Approximate values from a learned model (not calculations)

ML-r²SCAN+U predicts that CrScO₄ [I4₁/amd] (remark: without LO-TO splitting) has an ω_max(Γ) of 908 1/cm.